# Output of a DFT surrogate for real and hypothetical materials (not simulated directly)

ML-DFT-r2SCAN run on Ba3Y3Lu2 (Immm) finished: elastic stiffness C33 = 38 GPa